Estimates, from a fitted model

For each compound: ML-estimated bulk modulus B [gigapascals]; ML-estimated Debye temperature Θ_D [K]
Al4Fe: 110 530
Tb4Mg5ZnIr4O20: 160 410
trigonal Au0.18Pd0.82Te2 (P-3m1, no. 164): 62 200
VCoSe: 110 310
Li2Ir0.92Ru0.08O3: 110 410
V2Pd: 190 370
Zn0.43Mn0.57O: 150 480
K2RbGe17: 50 270
Mg2.99Y0.01Sb0.8Bi1.2: 41 190
cubic RhS (Pm-3m, no. 221): 170 390
Ca3CoIrO6: 140 380
CaCl3F11: 12 190
Ba2Ca7F18: 73 430
Pr0.4Sm1.6Si2O7: 140 470
Rb2As3O8: 52 340
rhombohedral K2HfH6O6 (R-3, no. 148): 36 360
Ba3Ca2Si2N6 (C2/c): 90 340
Mg0.7Li0.3: 29 410
CuZnO2: 130 390
Zr12V4C10O11: 230 570
cubic MnNiBiRh (F-43m, no. 216): 130 200
cubic Sc0.85Zr0.15F3.1 (Pm-3m, no. 221): 68 460
La4Si3O12 (I-43d): 120 460
AlSiNi4N5: 190 590